Estimated by a model fitted to DFT

Crystal	Case	Functional	Result
bixbyite In2O3	nearest-neighbour configuration of the Ti_In substitutional defect and the Ca_In substitutional defect	ML-predicted HSE06	fixed-charge binding energy (q = +1) 0.33 eV
4H-SiC	Sn on Si's site next to interstitial Cl	ML-HSE06	fixed-charge binding energy for Sn_Si(0) + Cl_i(+1) → Sn_Si–Cl_i(+1) -0.07 eV